CsHoP4O12 [C2/c] by ML-r2SCAN meta-GGA (remark: without LO-TO splitting) => highest optical phonon frequency at Γ 1332 1/cm
film of LaPt5 on diamond(001) by ML-r2SCAN with HSE06 band edges (remark: this method failed a lab check) => φ_Bn 4.32 eV
SiGe (Ge content 93.75%)/GaAsP (P content 25%) heterostructure, coherently strained to (001)-oriented GaAs0.9375P0.0625 by ML-HSE06 + SOC (remark: this method failed a lab check) => conduction-band offset (GaAs0.75P0.25 minus Si0.0625Ge0.9375) 0.12 eV
C13H18N2O2S [P-1, triclinic] by ML-r2SCAN+rVV10 => hole effective mass m_h* 10.3 m₀
AlGaSb2 [I-42d, tetragonal], indium replacing aluminum by ML-r2SCAN+rVV10 with HSE06 band edges (remark: further charges may be stable) => (0/−) defect level above the top of the valence band 1.56 eV
LuSbO4 [P2/c, monoclinic], (010) surface, from the bulk band edges by ML-r2SCAN meta-GGA => ionization potential 8.20 eV
Hf solute in Ni at 900 K by ML-r2SCAN meta-GGA => GB segregation free energy -0.87 eV
Hf7K2O15 [C2/m, monoclinic], temperature: 300 by ML-r2SCAN meta-GGA => average lattice thermal conductivity κ_L at 300 K without isotope scattering (Boltzmann transport equation, r2SCAN) 3.3 W/m-K
Pd3Ba electrode on a-Al2O3, with 7 O/nm² at the interface by ML-r2SCAN meta-GGA (remark: a learned potential made the glass) => unrelaxed W_sep 2.24 J m⁻²
Ga2Cs4Se5 [P-1, triclinic] by ML-r2SCAN+rVV10 => hole effective mass m_h* 7.0 m₀
MgS(100) contacted by Ti(10-10), coincidence cell 2 by ML-r2SCAN+rVV10 with HSE06 band edges (remark: this method failed a lab check) => φ_Bn 0.56 eV
Bi2Se2BrCl [P3m1] by ML-r2SCAN+rVV10 => CBM effective mass 0.31 m₀
Si15H22I2 [P2_1, monoclinic] by ML-r2SCAN+rVV10 => hole effective mass m_h* 4.1 m₀
Ru [P63/mmc], dilute Zr solute by ML-r2SCAN meta-GGA => dissolution energy from the elemental solute -0.27 eV
W(110) on top of Al2SiO5(101) (andalusite structure) by ML-r2SCAN+rVV10 with HSE06 band edges => φ_Bn 2.69 eV
Ba3AsN [P6_3/mmc, hexagonal] by ML-r2SCAN meta-GGA => ε_elec from r2SCAN 8.6